Machine-learning estimates for materials that may not exist

Ni24Fe5 (space group I-43m) by ML-DFT-PBEsol → predicted VBM–CBM gap 0.00 eV
amorphous Al58Ti33Si9 oxide by ML-r2SCAN+rVV10 (remark: a learned potential made the glass) → formation energy -3.22 eV/atom
1L WSi2N4/ZrC(100) by ML-r2SCAN+rVV10 with HSE06 band edges (remark: this method failed a lab check) → electron injection barrier 0.73 eV
VRuO4 (space group C2) by ML-r2SCAN+U → heat of formation -1.82 eV/atom
Au2PdRh2 (space group R-3m), (0001) surface plane by ML-DFT (r2SCAN) → electron work function 5.11 eV
TiCu3LiTe4 (space group P-43m) by ML-DFT (r2SCAN) → ε_s 9.5
SnHgCuAgS4 (space group I-4) by ML-HSE06 + SOC → m_h* 0.88 m_e
Sc4Rh3Al (space group P4/mmm) by ML-DFT (r2SCAN) → ħω_p 3.81 eV
K14Ba7Np7Tl2O36 (space group P-1) by ML-PBEsol+U (remark: without LO-TO splitting) → highest-frequency Γ mode without LO–TO splitting 708 cm^-1
BiCaO2At (space group I4mm) by ML-DFT (r2SCAN) → heat of formation -1.90 eV/atom
ZrTe2(0001)/Ba2ZnO3(001) stack by ML-r2SCAN+rVV10 with HSE06 band edges (remark: this method failed a lab check) → electron injection barrier 3.11 eV
amorphous Al66Ba27Si7 oxynitride with 49% N by ML-DFT (r2SCAN) (remark: a learned potential made the glass) → DC dielectric constant 11.7